ML estimates for known or invented materials (not calculations).

P63mc InN(10-10) on I4/mmm Sr2TiO4(001) by ML-r2SCAN+rVV10 with HSE06 band edges -> valence offset (film less substrate) 1.5 eV
F-43m CdSe(110) on P-3m1 Ge2Sb2Te5(0001) by ML-r2SCAN+rVV10 with HSE06 band edges -> valence offset (film less substrate) -1.1 eV
Fd-3m C(111) on F-43m GaP(111)B by ML-r2SCAN+rVV10 with HSE06 band edges -> valence offset (film less substrate) -0.3 eV
hexagonal BN (0001) deposited on cubic Si (100), lattice match 2 by ML-r2SCAN+rVV10 with HSE06 band edges -> valence offset (film less substrate) -1.9 eV
Cmc21 Al4CO4(010) on P63mc AlN(10-10) by ML-r2SCAN+rVV10 with HSE06 band edges -> valence offset (film less substrate) -0.4 eV
Pm3̄m BaSnO₃(100) on top of Fm3̄m Tl₂PtCl₆(100) by ML-r2SCAN+rVV10 with HSE06 band edges -> valence offset (film less substrate) 0.4 eV
orthorhombic Ca<sub>2</sub>SiO<sub>4</sub> (100) deposited on cubic TiNiSn (110) by ML-r2SCAN+rVV10 with HSE06 band edges -> valence offset (film less substrate) -3.6 eV
rhombohedral SrZrN<sub>2</sub> (10-14) deposited on rhombohedral Al<sub>2</sub>O<sub>3</sub> (01-12), lattice match 3 by ML-r2SCAN+rVV10 with HSE06 band edges -> valence offset (film less substrate) 2.7 eV
R-3c Ga2O3(0001) on I4/mmm Ba2HfS4(001) by ML-r2SCAN+rVV10 with HSE06 band edges -> valence offset (film less substrate) -1.9 eV
hexagonal AcBr<sub>3</sub> (11-20) deposited on anti-Ruddlesden–Popper Ca<sub>4</sub>Bi<sub>2</sub>O (001) by ML-r2SCAN+rVV10 with HSE06 band edges -> valence offset (film less substrate) -4.2 eV
Fm-3m Li2Se(110) on P63/mmc InGaO3(10-12) by ML-r2SCAN+rVV10 with HSE06 band edges -> valence offset (film less substrate) 2.3 eV
cubic LiCl (100) deposited on orthorhombic Rb<sub>2</sub>PtS<sub>2</sub> (001), lattice match 2 by ML-r2SCAN+rVV10 with HSE06 band edges -> valence offset (film less substrate) -5.2 eV
hexagonal GaN (11-20) deposited on rhombohedral CdCN<sub>2</sub> (01-12), lattice match 3 by ML-r2SCAN+rVV10 with HSE06 band edges -> valence offset (film less substrate) -0.1 eV
rhombohedral RbLaO<sub>2</sub> (0001) deposited on α-BiTaO<sub>4</sub> (110) by ML-r2SCAN+rVV10 with HSE06 band edges -> valence offset (film less substrate) 2.8 eV
rhombohedral MgPdF<sub>6</sub> (01-12) deposited on trigonal Pd<sub>3</sub>P<sub>2</sub>S<sub>8</sub> (0001) by ML-r2SCAN+rVV10 with HSE06 band edges -> valence offset (film less substrate) -2.9 eV
P-3m1 HfSe2(0001) on R-3m Bi2GeTe4(0001) by ML-r2SCAN+rVV10 with HSE06 band edges -> valence offset (film less substrate) -0.6 eV
orthorhombic CaSc<sub>2</sub>O<sub>4</sub> (001) deposited on hexagonal MoTe<sub>2</sub> (0001) by ML-r2SCAN+rVV10 with HSE06 band edges -> valence offset (film less substrate) -1.7 eV
F-43m LiAlSi(110) on P63/mmc WSe2(0001) by ML-r2SCAN+rVV10 with HSE06 band edges -> valence offset (film less substrate) 1.0 eV
Fm-3m LiBr(100) on P213 ZrOS(100) by ML-r2SCAN+rVV10 with HSE06 band edges -> valence offset (film less substrate) -1.0 eV
hexagonal Si<sub>3</sub>N<sub>4</sub> (0001) deposited on cubic Y<sub>2</sub>O<sub>3</sub> (110) by ML-r2SCAN+rVV10 with HSE06 band edges -> valence offset (film less substrate) 2.3 eV
Fd-3m Si(110) on P63/mmc MoS2(0001) by ML-r2SCAN+rVV10 with HSE06 band edges -> valence offset (film less substrate) 0.1 eV
cubic ZrO<sub>2</sub> (110) deposited on cubic RbCaF<sub>3</sub> (110) by ML-r2SCAN+rVV10 with HSE06 band edges -> valence offset (film less substrate) 2.8 eV
hexagonal PbI<sub>2</sub> (0001) [4H polytype] deposited on CsCl-type TlCl (110) by ML-r2SCAN+rVV10 with HSE06 band edges -> valence offset (film less substrate) -0.7 eV
α-Ge<sub>3</sub>N<sub>4</sub> (10-10) deposited on c-BN (110) by ML-r2SCAN+rVV10 with HSE06 band edges -> valence offset (film less substrate) 0.6 eV